formula  symmetry  case  theory  remark  result
As₂Ba₃O₈  No. 166  La_Ba  ML-HSE06  further charges may be stable  transition level above valence band (+1/0) 4.9 eV
amorphous Fe51Si25La24 oxide  -  -  ML-r2SCAN  a learned potential made the glass  static dielectric constant 14
AlAuRh₂  No. 123  (113) surface plane  ML-r2SCAN  -  work function 4.9 eV
amorphous Al₀.₇₃B₀.₂₁Lu₀.₀₆O₀.₈₃N₀.₄₅  -  -  ML-r2SCAN+rVV10  a learned potential made the glass  density 3.4 g/cm³